{"formula": "Sr3SnMo2O9", "sg": "P4bm", "case": "Sr/Mo site exchange, charge: 0", "xc": "ML-r2SCAN+U", "close anti-site pair energy [eV]": 3.6}
{"formula": "NiPtCl6", "sg": "R-3", "case": "Ni/Pt site exchange, charge: 0", "xc": "ML-r2SCAN+U", "close anti-site pair energy [eV]": 2.0}